At the ML model of the study of adsorption in HSE06+D4 (starting from r²SCAN's structures) level, the RuMgO3(001) surface [Pnma] shows a ΔE_ads(OH) at the HSE06-D4 level of -0.02 eV. At the ML-r²SCAN level, the Ti7ThN8(100) surface [Fm-3m] shows an Ead of O using r²SCAN of -1.51 eV. At the ML-RPBE level, the CaSrSi4(0001) surface [P-3m1] shows a RPBE Ead(OH) of -1.60 eV. According to ML-RPBE, the Ni2Cu3C4Sn(10-14) surface [R3m] has a H adsorption energy (RPBE) of -0.48 eV. According to an ML model of the study of adsorption in HSE06 (starting from r²SCAN+rVV10's structures), the Ga2GeSe(110) surface [I-42d] has a hybrid-DFT (HSE06) adsorption energy for *S of -0.35 eV. According to ML-RPBE, the Mo5Sb4(120) surface [I4/m] has a H adsorption energy (RPBE) of -0.06 eV. At the ML-BEEF-vdW, on RPBE's structures level, the ZrB2(30-31) surface [P6/mmm] shows an adsorption energy ΔE_H calculated with the BEEF-vdW functional of -0.90 eV. At the ML-r²SCAN level, the VHfTe(011) surface [Immm] shows an Ead of S using r²SCAN of -2.63 eV. According to ML-RPBE, the PtY5Te4(100) surface [I4/mmm] has a H adsorption energy (RPBE) of -0.37 eV. At the ML-BEEF-vdW, on RPBE's structures level, the ReIn(101) surface [P4/mmm] shows an adsorption energy ΔE_H calculated with the BEEF-vdW functional of -0.32 eV. According to ML-r²SCAN, the (103) surface of CaZn5Ge2 [Immm] has an Ead of H using r²SCAN of -0.17 eV. At the ML-r²SCAN level, the Al2Pt9Nb(101) surface [P4/mmm] shows a r²SCAN adsorption energy of NH3 of -1.36 eV. At the ML-r²SCAN level, the Ga2FeNb2(201) surface [P4/mbm] shows an Ead of H using r²SCAN of -1.00 eV. At the ML model of the study of adsorption in HSE06+D4 (starting from r²SCAN+rVV10's structures) level, the AlPt2Y2(010) surface [Cmce] shows a sulfur adsorption energy E_ads at the HSE06-D4 level of -3.01 eV. At the ML-r²SCAN level, the SnMnHf(101) surface [Pnma] shows an Ead of H using r²SCAN of -1.13 eV. At the ML model of the study of adsorption in HSE06+D4 (starting from r²SCAN's structures) level, the RuTiNb2(211) surface [Fm-3m] shows a hydrogen adsorption energy E_ads at the HSE06-D4 level of -1.19 eV. According to an ML model of the study of adsorption in HSE06+D4 (starting from r²SCAN's structures), the (10-11) surface of Sc5Se4S [P63/mmc] has a sulfur adsorption energy E_ads at the HSE06-D4 level of -3.02 eV. According to an ML model of the study of adsorption in HSE06+D4 (starting from r²SCAN+rVV10's structures), the Pd5Hf3(221) surface [Cmmm] has a ΔE_ads(CO) at the HSE06-D4 level of -2.02 eV. According to ML-RPBE, the (010) surface of Ba2CuZn [Amm2] has a N adsorption energy (RPBE) of -0.48 eV. At the ML model of the study of adsorption in HSE06 (starting from r²SCAN's structures) level, the Mg2LaCu3(001) surface [P4/mmm] shows a HSE06 adsorption energy of OH of -1.98 eV. According to an ML model of the study of adsorption in HSE06+D4 (starting from r²SCAN's structures), the MoPb2O3(113) surface [P4/mmm] has a hydrogen adsorption energy E_ads at the HSE06-D4 level of -0.50 eV. According to ML-RPBE, the Ga3NbHf4(411) surface [I4/mcm] has an O adsorption energy (RPBE) of -3.16 eV. At the ML model of the study of adsorption in HSE06+D4 (starting from r²SCAN's structures) level, the (105) surface of Sc3Ni2Ga [P4/mmm] shows a hydrogen adsorption energy E_ads at the HSE06-D4 level of -1.09 eV. At the ML-RPBE level, the Mn3Sr3O11(111) surface [Pn-3] shows a H adsorption energy (RPBE) of -1.87 eV. At the ML model of the study of adsorption in HSE06 (starting from r²SCAN's structures) level, the Ga2Hf4C(111) surface [Fd-3m] shows a hybrid-DFT (HSE06) adsorption energy for *O of -3.61 eV. At the ML-r²SCAN level, the (331) surface of SrLaMg2 [Fm-3m] shows an Ead of S using r²SCAN of -3.51 eV. At the ML-RPBE level, the Co2Si3(0001) surface [P-3m1] shows a H adsorption energy (RPBE) of -0.30 eV. At the ML-RPBE level, the (001) surface of YAu3Hf [Pnma] shows a H adsorption energy (RPBE) of -0.20 eV. At the ML-r²SCAN level, the Co3CaSi2(11-22) surface [P6/mmm] shows an Ead of S using r²SCAN of -2.67 eV. According to ML-RPBE, the Rh5Ga2Mg3La3Ca2(10-17) surface [R3] has a RPBE Ead(NH2) of -0.79 eV. According to an ML model of the study of adsorption in HSE06+D4 (starting from r²SCAN+rVV10's structures), the C40H34N4(010) surface [P-1] has a sulfur adsorption energy E_ads at the HSE06-D4 level of 0.30 eV. At the ML model of the study of adsorption in HSE06+D4 (starting from r²SCAN's structures) level, the (110) surface of Y3Fe2B2N3 [I4/mmm] shows a hydrogen adsorption energy E_ads at the HSE06-D4 level of -0.93 eV.